Machine-learning estimates, not calculations

surrogate r²SCAN+rVV10 run on TaN (11-20) (P-6m2) on a Ta2Si (112) substrate finished: work of interfacial separation = 5.2 J m⁻²
surrogate r²SCAN+rVV10 run on LuMg (111) on a Bi (0001) substrate finished: work of interfacial separation = 2 J m⁻²
surrogate r²SCAN+rVV10 run on MgAu (110) on a CaTiO3 (100) substrate (remark: this method failed a lab check: work of separation) finished: work of interfacial separation = 1.2 J m⁻²
surrogate r²SCAN+rVV10 run on Li (110)/MgAl2O4 (001) (remark: this method failed a lab check: a work of adhesion's change between two substrates) finished: work of separation (WoS) = 0.9 J m⁻²